| Compound | Symmetry | Case | Method | Remark | Result |
|---|---|---|---|---|---|
| amorphous C72Nb22N6 at 2.153 g/cm³ | - | - | ML-r²SCAN+rVV10 | a learned potential made the glass | elastic modulus (E) 203 GPa |
| TcO3F | P21/c, no. 14 | at 300 K | ML-r²SCAN+rVV10 | - | isotopically pure lattice thermal conductivity 1.6 W m-1 K-1 |
| a-Sc23.4Hf15.1Al7.3O9.7N44.4 | - | - | ML-r²SCAN+rVV10 | a learned potential made the glass | mass per unit volume 6.1 g/cm^3 |
| Rh | Fm-3m | dilute Ge solute | ML-r2SCAN meta-GGA | - | solution enthalpy referenced to the pure solute element -0.8 eV |
| a-In-Sn-Si-O (cation ratio In:Sn:Si = 52:27:21) | - | - | ML-r2SCAN meta-GGA | a learned potential made the glass | DC dielectric constant 13 |
| Pr2Tl | Pmmn | (010) surface | ML-RPBE | - | RPBE adsorption energy of H -0.7 eV |
| RbAgThTe3 | Cmcm | - | ML-r²SCAN+rVV10 | - | hole mass 0.7 mₑ |
| CeO2(110) with an IrF3(01-12) overlayer | - | - | ML-r²SCAN+rVV10 with HSE06 band edges | - | valence band discontinuity ΔE_v (positive if higher in IrF3) 0.7 eV |
| amorphous germanium-antimony-tellurium-selenium (27 at.% Ge, 9 at.% Sb, 31 at.% Te and 33 at.% Se) | - | - | ML-r²SCAN+rVV10 | a learned potential made the glass | per-atom formation energy -0.1 eV/atom |
| a-Si-La-B-Ba-O (cation ratio Si:La:B:Ba = 59:32:5:4) | - | - | ML-r²SCAN+rVV10 | a learned potential made the glass | mass per unit volume 4.0 g/cm^3 |
| SiS2 | P-3m1, no. 164 | H(i) center | an ML model of the study of a defect (r²SCAN+rVV10, against HSE06's band edges) | further charges may be stable | defect formation energy for a midgap Fermi level, minimized over the allowed atomic chemical potentials 1.0 eV |
| amorphous Zr42Si37Mo21 | - | - | ML-r2SCAN meta-GGA | a learned potential made the glass | per-atom formation energy -0.5 eV/atom |
| Sc4Bi2SSe | P2/m, no. 10 | - | ML-r2SCAN meta-GGA | - | ω_p 3.2 eV |
| W5Al3 | P4/mmm | (104) surface | ML-RPBE | - | CO adsorption energy using the revised PBE functional of Hammer, Hansen and Nørskov -1.9 eV |
| SnCuScSeS2 | Cmcm, no. 63 | (130) surface plane, from the bulk band edges | ML-HSE06 hybrid DFT | - | IP 5.1 eV |
| film of AgMg(110) on X1 oxyorthosilicate-structured La2SiO5(100) | - | - | ML-r²SCAN+rVV10 with HSE06 band edges | - | Schottky barrier Φ_n 1.9 eV |
| CuPd(110) on MgAl2O4(001) (spinel structure) | - | - | ML-r²SCAN+rVV10 | this method failed a lab check | interfacial work of separation 0.9 J/m2 |
| Rb2O(110) on an AlSb(110) substrate | - | - | ML-r²SCAN+rVV10 | this method failed a lab check | interfacial work of separation 1.3 J/m2 |
| CsRb2GeF7 | P4/mbm, no. 127 | - | ML-r2SCAN meta-GGA | - | hole mass 3.0 mₑ |
| Al3InHg6Se12 | P21/c, no. 14 | (010) surface plane | an ML model of the study of adsorption in HSE06 (starting from r²SCAN's structures) | - | energy of adsorption of CO from the Heyd–Scuseria–Ernzerhof (HSE06) functional -0.1 eV |
| a-Sn-Ge-In-O (cation ratio Sn:Ge:In = 56:31:13) | - | - | ML-r2SCAN meta-GGA | a learned potential made the glass | DC dielectric constant 13 |
| NbSi14Ge7Au2O48 | P-1, no. 2 | - | ML-HSE06 hybrid DFT | - | ε_∞ 2.9 |
| CoSi(100)/AlAs(110) | - | - | ML-r²SCAN+rVV10 with HSE06 band edges | this method failed a lab check | Schottky barrier Φ_n 1.0 eV |
| LaNi2(110)/B6P(10-11) | - | - | ML-r²SCAN+rVV10 with HSE06 band edges | this method failed a lab check | Schottky barrier Φ_n 1.4 eV |
| Sr4Ta5O15 | C2/m, no. 12 | - | ML-r2SCAN meta-GGA | - | shear modulus G 102 GPa |
| Ca2PI(10-14) with a RbF(100) overlayer | - | - | ML-r²SCAN+rVV10 with HSE06 band edges | - | valence band discontinuity ΔE_v (positive if higher in RbF) -5.5 eV |
| SbPO5 | P63/m | - | ML-r2SCAN meta-GGA | - | electronic contribution to the dielectric constant from r2SCAN 2.9 |
| AgAlTe2(101) on a CuInSe2(101) substrate | - | - | ML-r²SCAN+rVV10 | this method failed a lab check | interfacial work of separation 0.6 J/m2 |
| Na4ScIn3S8 | R-3m, no. 166 | Na(In) center, in the growth that favours it most | ML-r²SCAN with HSE06 band edges | further charges may be stable | formation energy for E_F in the middle of the band gap 0.7 eV |
| CdTe/Zn0.5Cd0.5Te on CdTe(001) | - | - | ML-HSE06 with spin–orbit coupling | this method failed a lab check | valence band discontinuity ΔE_v (positive if higher in CdTe) -0.1 eV |
| Cs2AgHoI6 | Fm-3m, no. 225 | - | ML-r²SCAN+rVV10 | - | hole mass 0.8 mₑ |
| MgS0.8125Se0.0625Te0.125/Al0.375In0.625P heterojunction, coherently strained to (001)-oriented Si0.75Ge0.25 | - | - | ML-HSE06 with spin–orbit coupling | this method failed a lab check | conduction band discontinuity ΔE_c (positive if higher in In0.625Al0.375P) -0.1 eV |